Estimated by a model fitted to DFT

[ML-HSE06] monoclinic hafnium(IV) oxide in P21/c, fluorine at an interstitial site paired with nitrogen at an interstitial site: E_bind (F(i)^0 + N(i)^3+ → (F(i)-N(i))^3+, energy released on pairing) = 0.87 eV